Estimates for ideal, clean interfaces

ML-r2SCAN+rVV10 predicts that the CoGe2(201)/NiAl(110) interface has a work of separation W_sep of 3.02 J m-2.
ML-r2SCAN+rVV10 predicts that the HfW2(100)/Nb4AlC3(0001) interface has a work of separation W_sep of 4.72 J m-2.